ML-r2SCAN+rVV10 predicts that amorphous tantalum-silicon-selenium-sulfur (10 at.% Ta, 7 at.% Si, 57 at.% Se and 26 at.% S) (remark: a learned potential made the glass) has an E-modulus of 15.4 GPa. ML-r2SCAN+rVV10 predicts that amorphous Si18.8Ta12Al1.6O62.1N5.4 (remark: a learned potential made the glass) has an E-modulus of 79 GPa. ML-r2SCAN+rVV10 gives amorphous chromium-silicon (67 at.% Cr and 33 at.% Si, density 2.176 g/cm³) (remark: a learned potential made the glass) an E-modulus of 164 GPa. ML-r2SCAN+rVV10 gives amorphous B59Hf41 oxynitride with 35% N (remark: a learned potential made the glass) an E-modulus of 111 GPa. ML-r²SCAN predicts that amorphous nickel-niobium-aluminum (47 at.% Ni, 36 at.% Nb and 17 at.% Al) (remark: a learned potential made the glass; the modulus is about 15% above a fully relaxed glass's) has an E-modulus of 138 GPa. ML-r2SCAN+rVV10 predicts that amorphous In18.2Ga9.1Si8Sn2.7O62.1 (remark: a learned potential made the glass) has an E-modulus of 100 GPa. ML-r²SCAN gives amorphous Fe63La20B17 (remark: a learned potential made the glass; the modulus is about 15% above a fully relaxed glass's) an E-modulus of 77 GPa. ML-r2SCAN+rVV10 predicts that amorphous Si18.8K9P7.1Mg2.6O62.5 (remark: a learned potential made the glass) has an E-modulus of 39.9 GPa. ML-r2SCAN+rVV10 gives amorphous (Mg0.75Sr0.25)O (remark: a learned potential made the glass) an E-modulus of 93 GPa. ML-r2SCAN+rVV10 gives amorphous In77Ga14Zn9 oxide (remark: a learned potential made the glass) an E-modulus of 109 GPa. ML-r2SCAN+rVV10 predicts that amorphous Na55Ti45 oxide (remark: a learned potential made the glass) has an E-modulus of 61 GPa. ML-r2SCAN+rVV10 gives amorphous (Sn0.62Ge0.38)O2 (remark: a learned potential made the glass) an E-modulus of 99 GPa. ML-r²SCAN predicts that amorphous Zr33Cu31Ti36 (remark: a learned potential made the glass; the modulus is about 15% above a fully relaxed glass's) has an E-modulus of 80 GPa. ML-r2SCAN+rVV10 gives amorphous Zr45Nb32La23 oxide (remark: a learned potential made the glass) an E-modulus of 103 GPa. ML-r2SCAN+rVV10 gives amorphous barium-arsenic-antimony-tellurium (14 at.% Ba, 19 at.% As, 14 at.% Sb and 53 at.% Te) (remark: a learned potential made the glass) an E-modulus of 21.3 GPa. ML-r2SCAN+rVV10 predicts that amorphous Si66Zr21Al13 oxynitride with 23% N (remark: a learned potential made the glass) has an E-modulus of 111 GPa. ML-r2SCAN+rVV10 predicts that amorphous Si25.2B12.4O49.3N13.1 (remark: a learned potential made the glass) has an E-modulus of 74 GPa. ML-r2SCAN+rVV10 predicts that amorphous germanium-antimony-tellurium-selenium (17 at.% Ge, 19 at.% Sb, 14 at.% Te and 50 at.% Se) (remark: a learned potential made the glass) has an E-modulus of 17.7 GPa. ML-r2SCAN+rVV10 gives amorphous La30.3Pb13.6O50.5N5.6 (remark: a learned potential made the glass) an E-modulus of 55 GPa. ML-r2SCAN+rVV10 gives amorphous tungsten-tellurium-selenium (22 at.% W, 7 at.% Te and 71 at.% Se) (remark: a learned potential made the glass) an E-modulus of 24.8 GPa. ML-r2SCAN+rVV10 gives amorphous In54As36Al10 oxide (remark: a learned potential made the glass) an E-modulus of 92 GPa. ML-r²SCAN predicts that amorphous cobalt-niobium-boron (81 at.% Co, 7 at.% Nb and 12 at.% B) (remark: a learned potential made the glass; the modulus is about 15% above a fully relaxed glass's) has an E-modulus of 166 GPa. ML-r²SCAN gives amorphous Mo70B25Ta5 (remark: a learned potential made the glass; the modulus is about 15% above a fully relaxed glass's) an E-modulus of 223 GPa. ML-r²SCAN predicts that amorphous Ta80Mo15Ni5 (remark: a learned potential made the glass; the modulus is about 15% above a fully relaxed glass's) has an E-modulus of 143 GPa.